{"formula": "amorphous Nb56Ti30Ta14 oxide", "xc": "ML-r2SCAN+rVV10", "remark": "a learned potential made the glass", "density [g/cm³]": 4.70}
{"formula": "melt-quenched amorphous (SiO₂)₀.₇₁(GeO₂)₀.₁₆(HfO₂)₀.₁₃", "xc": "ML-r2SCAN+rVV10", "remark": "a learned potential made the glass", "density [g/cm³]": 3.18}
{"formula": "amorphous Ge37Sb8S21Te34", "xc": "ML-r2SCAN+rVV10", "remark": "a learned potential made the glass", "density [g/cm³]": 4.91}
{"formula": "a-Co₅₄Al₂₄Hf₁₂Zr₁₀", "xc": "ML-r2SCAN meta-GGA", "remark": "a learned potential made the glass", "density [g/cm³]": 8.19}
{"formula": "amorphous Co30C38Hf23Ta9", "xc": "ML-r2SCAN meta-GGA", "remark": "a learned potential made the glass", "density [g/cm³]": 11.13}
{"formula": "melt-quenched amorphous Ge₆As₂₂Se₇₂", "xc": "ML-r2SCAN+rVV10", "remark": "a learned potential made the glass", "density [g/cm³]": 4.31}
{"formula": "amorphous Pd57N24Hf10P9", "xc": "ML-r2SCAN meta-GGA", "remark": "a learned potential made the glass", "density [g/cm³]": 9.18}
{"formula": "melt-quenched amorphous (SnO₂)₀.₄₉₄(MgO)₀.₃₅₆(In₂O₃)₀.₀₈₆(Ga₂O₃)₀.₀₆₃", "xc": "ML-r2SCAN+rVV10", "remark": "a learned potential made the glass", "density [g/cm³]": 5.73}
{"formula": "melt-quenched amorphous Hf₀.₃₅Al₀.₃₅Si₀.₃O₁.₅₁₅N₀.₂₀₇", "xc": "ML-r2SCAN+rVV10", "remark": "a learned potential made the glass", "density [g/cm³]": 5.45}
{"formula": "melt-quenched amorphous (SnO₂)₀.₅₂(SiO₂)₀.₂₅(ZrO₂)₀.₂₃", "xc": "ML-r2SCAN+rVV10", "remark": "a learned potential made the glass", "density [g/cm³]": 5.22}
{"formula": "amorphous Si85Se15 oxide", "xc": "ML-r2SCAN+rVV10", "remark": "a learned potential made the glass", "density [g/cm³]": 2.51}
{"formula": "amorphous As14In16Nb70", "xc": "ML-r2SCAN+rVV10", "remark": "a learned potential made the glass", "density [g/cm³]": 8.00}
{"formula": "amorphous Sb26Ge9S65", "xc": "ML-r2SCAN+rVV10", "remark": "a learned potential made the glass", "density [g/cm³]": 3.55}
{"formula": "a-Ba₆₅Ta₂₇Sb₈", "xc": "ML-r2SCAN+rVV10", "remark": "a learned potential made the glass", "density [g/cm³]": 5.65}
{"formula": "melt-quenched amorphous Ge₃₀Si₁₀Sb₂₇S₃₃", "xc": "ML-r2SCAN+rVV10", "remark": "a learned potential made the glass", "density [g/cm³]": 4.20}
{"formula": "melt-quenched amorphous Al₀.₄₅Zr₀.₃₂La₀.₂₃O₀.₆₈N₀.₆₅₃", "xc": "ML-r2SCAN+rVV10", "remark": "a learned potential made the glass", "density [g/cm³]": 4.86}
{"formula": "a-Zr₄₆Y₄₁Ge₁₃", "xc": "ML-r2SCAN meta-GGA", "remark": "a learned potential made the glass", "density [g/cm³]": 5.50}
{"formula": "melt-quenched amorphous (TiO₂)₀.₈₆₄(Bi₂O₃)₀.₀₇₄(Ta₂O₅)₀.₀₆₂", "xc": "ML-r2SCAN+rVV10", "remark": "a learned potential made the glass", "density [g/cm³]": 5.29}
{"formula": "melt-quenched amorphous Ga₄₇Sb₅₃", "xc": "ML-r2SCAN+rVV10", "remark": "a learned potential made the glass", "density [g/cm³]": 5.80}
{"formula": "melt-quenched amorphous Y₈Ge₁₃As₃₉Se₄₀", "xc": "ML-r2SCAN+rVV10", "remark": "a learned potential made the glass", "density [g/cm³]": 4.63}
{"formula": "melt-quenched amorphous (Ga₂O₃)₀.₂₈₇(In₂O₃)₀.₁₈₄(SiO₂)₀.₃₂₄(WO₃)₀.₂₀₆", "xc": "ML-r2SCAN+rVV10", "remark": "a learned potential made the glass", "density [g/cm³]": 5.15}
{"formula": "melt-quenched amorphous Nb₂₂Te₇₈", "xc": "ML-r2SCAN+rVV10", "remark": "a learned potential made the glass", "density [g/cm³]": 5.58}
{"formula": "melt-quenched amorphous Te₀.₉₇Zr₀.₀₃O₀.₉₅₉N₀.₆₉₄", "xc": "ML-r2SCAN+rVV10", "remark": "a learned potential made the glass", "density [g/cm³]": 5.22}
{"formula": "melt-quenched amorphous (SnO₂)₀.₈₃₇(ZnO)₀.₁₄₃(Ga₂O₃)₀.₀₂", "xc": "ML-r2SCAN+rVV10", "remark": "a learned potential made the glass", "density [g/cm³]": 6.46}